Learned estimates of DFT results (not calculations).

We ran ML-r2SCAN+rVV10 and r2SCAN on ordered AlSb0.75As0.25 (space group P-43m) and found that its largest shear d is 2.00 pC/N.
We ran ML-r2SCAN+rVV10 and r2SCAN on Mg2MnZnSe4 (space group I-42m) and found that its largest shear d is 7.3 pC/N.